# Approximate values from a learned model for real and hypothetical materials (not first-principles results)

Calculations on substitutional Sr on the Rb site in tetragonal Eu3F10Rb (P-4n2, no. 118) (in the growth limit that most favours this defect) with ML-r2SCAN with HSE06 band edges (remark: further charges may be stable) yield a defect formation enthalpy with the Fermi energy at midgap of -1.17 eV.
Calculations on a H interstitial defect in monoclinic As5Ga4In (P21, no. 4) with an ML model of the study of a defect (r2SCAN+rVV10, against HSE06's band edges) (remark: further charges may be stable) yield a defect formation energy E_f (E_F at midgap, most favorable chemical potentials) of 2.02 eV.
With an ML model of the study of a defect (r2SCAN+rVV10, against HSE06's band edges, with one trapped carrier's self-interaction removed), we obtain for N on Te's site in Mg4Te2SeS (I-42m) (remark: further charges may be stable) a defect formation energy E_f (E_F at midgap, most favorable chemical potentials) of 1.56 eV.
Calculations on Zr on Y's site in YSc3Se6 (P21/m) (in the growth that favours it most) with ML-r2SCAN+rVV10 with HSE06 band edges (remark: further charges may be stable) yield a defect formation enthalpy with the Fermi energy at midgap of -0.04 eV.
Calculations on substitutional Ni on the Sr site in orthorhombic distrontium silicide (Pnma, no. 62) (in the growth limit that most favours this defect) with ML-r2SCAN with HSE06 band edges (remark: further charges may be stable) yield a defect formation enthalpy with the Fermi energy at midgap of 2.40 eV.
Calculations on N on S's site in AgHg2GaS4 (Pmn21) (in the growth that favours it most) with ML-r2SCAN with HSE06 band edges (remark: further charges may be stable) yield a defect formation enthalpy with the Fermi energy at midgap of 3.64 eV.
Calculations on Sb on Te's site in Ca3Zn3Te2O12 (Ia-3d) (in the growth that favours it most) with ML-r2SCAN with HSE06 band edges (remark: further charges may be stable) yield a defect formation enthalpy with the Fermi energy at midgap of 0.42 eV.
With ML-r2SCAN with HSE06 band edges, we obtain for Se on Te's site in Mg2TeSe (I-42d) (in the growth that favours it most) (remark: further charges may be stable) a defect formation enthalpy with the Fermi energy at midgap of 0.08 eV.